Surrogate-model predictions for real and hypothetical materials (not simulated directly)

Crystal & Symmetry & System & Method & Remark & Result \\
\hline
Ho2WSe4O11 & P-3m1 & - & ML-r2SCAN meta-GGA & - & shear modulus of elasticity 29.8 GPa \\
a-SiO$_{2}$/a-HfO$_{2}$ heterostructure with a ternary oxide interlayer of 75 cation% V and 25 cation% Ca & - & - & ML-r2SCAN meta-GGA & a learned potential made the glass; this method failed a lab check; the HfO2 is largely crystalline & V$_{th}$ shift -0.361 V \\
ordered Co$_{3}$Ag$_{3}$Ge$_{2}$As$_{1.5}$P$_{4.5}$ & #217 & - & ML-r2SCAN meta-GGA & - & ion-clamped dielectric constant (r²SCAN) 23.7 \\
bilayer of ThLaTe$_{6}$ & - & - & ML-r²SCAN+rVV10 & this method failed a lab check & work of separation 0.364 J m⁻² \\
(10$\bar{1}$0)-oriented NaAgSiF$_{6}$ surface & #150 & - & ML-r2SCAN meta-GGA & - & VBM depth below vacuum 6.53 eV \\
Ca$_{5}$GeSn$_{3}$ & #193 & - & ML-r2SCAN meta-GGA & - & plasma frequency 2.54 eV \\
In$_{3}$Bi$_{2}$Br$_{5}$Cl$_{10}$ & #91 & - & ML-HSE06 hybrid DFT & - & predicted electronic band gap 3.90 eV \\
intermetallic Rb$_{4}$Cd$_{2}$PbSn & #5 & - & ML-r2SCAN meta-GGA & - & predicted electronic band gap 0.38 eV \\
TiSb$_{2}$–6H-SiC(0001) interface & - & - & ML-r2SCAN meta-GGA & - & γ$_{int}$ 1.71 J m⁻² \\
tetragonal WSi$_{2}$(101) on trigonal CaMg$_{2}$As$_{2}$(0001) & - & - & ML-r²SCAN+rVV10 with HSE06 band edges & this method failed a lab check & φ$_{Bn}$ 0.91 eV \\
HfO$_{2}$/CoTa interface, with 4.5 interfacial O atoms per nm² & - & - & ML-r2SCAN meta-GGA & a learned potential made the glass & work of separation W$_{sep}$ without relaxation 3.35 J m⁻² \\
Sn (elemental tin) & #141 & Si at infinite dilution & ML-r2SCAN meta-GGA & - & enthalpy of solution from the pure element 0.95 eV \\